Machine-learning estimates, not calculations

4H-carborundum in P6$_{3}$mc, Ga dopant on a Si site adjacent to a Pt dopant on a C site / ML-predicted HSE06 / association energy ($\mathrm{Ga_{Si}}^{-1}$ + $\mathrm{Pt_{C}}^{+1}$ -> ($\mathrm{Ga_{Si}}$-$\mathrm{Pt_{C}}$)$^{0}$, energy cost of separating the pair) 1.11 eV
monoclinic ordered Hf$_{0.5}$Zr$_{0.5}$O$_{2}$ in Pc, Hf-on-Zr antisite adjacent to a Ta dopant on a Zr site, alloy with ordered site occupancy / estimated HSE06 (remark: shallow levels aren't counted) / (-3/-4) defect level above the top of the valence band 5.49 eV
monoclinic ZrO2 in P21/c, Ta on Zr's site next to interstitial C / ML-estimated HSE06 / association energy (E$_{F}$ at the CBM, energy cost of separating the pair) 0.59 eV
o-hafnium dioxide in Pca2$_{1}$, Ta dopant on a Hf site adjacent to a Be interstitial defect / surrogate HSE06 / association energy ($\mathrm{Ta_{Hf}}^{0}$ + $\mathrm{Be_{i}}^{0}$ -> ($\mathrm{Ta_{Hf}}$-$\mathrm{Be_{i}}$)$^{0}$, energy cost of separating the pair) 0.54 eV